ML-r²SCAN shifted to the HSE06 gap + SOC gives RbPaN2 (space group R-3m) a predicted onset above band gap of 0.320 eV. ML-r²SCAN+rVV10 shifted to the HSE06 gap gives C9H6Ag3O9 (space group P21/m) a predicted onset above band gap of 0.165 eV. ML-r²SCAN+U shifted to the HSE06 gap gives BaNi2O4 (space group P-1) a predicted onset above band gap of 0.183 eV. ML-r²SCAN+rVV10 shifted to the HSE06 gap gives NaUH2Cl8 (space group Ibam) a predicted onset above band gap of 0.746 eV. ML-r²SCAN shifted to the HSE06 gap gives Rb2PuO3 (space group Cmc21) a predicted onset above band gap of 0.084 eV. ML-r²SCAN shifted to the HSE06 gap predicts that Ge3(PO4)Cl3 (space group R3) has a predicted onset above band gap of 0.051 eV. ML-r²SCAN+U shifted to the HSE06 gap gives K3MnO4 (space group Fmm2) a predicted onset above band gap of 0.059 eV. ML-r²SCAN+rVV10 shifted to the HSE06 gap gives Rb7AgSnCO7 (space group Imm2) a predicted onset above band gap of 0.323 eV. ML-r²SCAN+rVV10 shifted to the HSE06 gap predicts that elpasolite Cs2LiGdBr6 has a predicted onset above band gap of 0.136 eV. ML-r²SCAN shifted to the HSE06 gap gives NaMg2VH8 (space group P-3m1) a predicted onset above band gap of 0.640 eV. ML-r²SCAN+rVV10 shifted to the HSE06 gap gives CaBeAsI (space group R-3m) a predicted onset above band gap of 1.037 eV. ML-r²SCAN+U shifted to the HSE06 gap predicts that Sr2Ga2Co2NiO9 (space group P-1) has a predicted onset above band gap of 0.100 eV. ML-r²SCAN shifted to the HSE06 gap gives AgTl(SeS4)2 (space group R-3) a predicted onset above band gap of 0.286 eV. ML-r²SCAN+U shifted to the HSE06 gap predicts that AsO2 (space group P-1) has a predicted onset above band gap of 0.213 eV. ML-r²SCAN shifted to the HSE06 gap gives Y2Ta2GeO9 (space group Ima2) a predicted onset above band gap of 0.214 eV. ML-r²SCAN shifted to the HSE06 gap predicts that Li4CdO3 (space group Cc) has a predicted onset above band gap of 0.069 eV.